Machine-learning estimates, not calculations

{"formula": "beta-Si3N4", "case": "first-neighbour pair formed by an empty Si lattice site and B at a site normally held by Si", "xc": "surrogate HSE06", "remark": "shallow levels aren't counted", "+1/0 thermodynamic level (from VBM) [eV]": 0.4}
{"formula": "monoclinic HfO2", "sg": "P21/c", "case": "Ag on Hf's site next to interstitial K", "xc": "estimated HSE06", "remark": "shallow levels aren't counted", "-1/-2 thermodynamic level (from VBM) [eV]": 1.72}
{"formula": "θ-Al2O3", "case": "one N atom in place of a host O atom in the first coordination shell of Cd at a site normally held by Al", "xc": "ML-estimated HSE06", "remark": "shallow levels aren't counted", "E(+4/+3) − E_VBM [eV]": 0.03}
{"formula": "C", "sg": "Fd-3m", "case": "extra, interstitial C atom paired with a F interstitial", "xc": "ML-predicted HSE06", "remark": "shallow levels aren't counted", "transition level above valence band (0/-1) [eV]": 2.34}
{"formula": "alpha-GaN", "case": "one Se atom in place of a host N atom paired with Re on the Ga sublattice at nearest-neighbour distance", "xc": "estimated HSE06", "remark": "shallow levels aren't counted", "ε(+4/+3) − E_V [eV]": 0.11}
{"formula": "4H-SiC", "sg": "P63mc", "case": "complex of a chromium atom occupying a carbon site and a F_C substitution", "xc": "surrogate HSE06", "remark": "shallow levels aren't counted", "transition level for +1/0 relative to the VBM [eV]": 2.32}
{"formula": "wurtzite AlN", "sg": "P63mc", "case": "complex of arsenic substituting for nitrogen and zirconium in place of one aluminum atom", "xc": "estimated HSE06", "remark": "shallow levels aren't counted", "+1/0 level, VBM-referenced [eV]": 4.31}
{"formula": "quartz (SiO2)", "sg": "P3221", "case": "Zn on Si's site next to a vacancy of O", "xc": "surrogate HSE06", "remark": "shallow levels aren't counted", "energy of the -1/-2 transition above the valence band top [eV]": 5.16}